## Ta5Mn4Co [P4/mmm]
ML-DFT-r2SCAN results
states at the Fermi level: 0.302 per eV per atom

## Sr3MnNb3Co2O12 [P1], for T = 300 K
ML-DFT-r2SCAN results
lattice thermal conductivity in 100 nm grains: 2.07 W/(m K)